# ML estimates for known or invented materials

[ML-r²SCAN+rVV10] rhombohedral Mn2TaSe6 (manganese tantalum selenide) (space group R-3, No. 148): intensity reflection coefficient at 650 nm = 40.3 %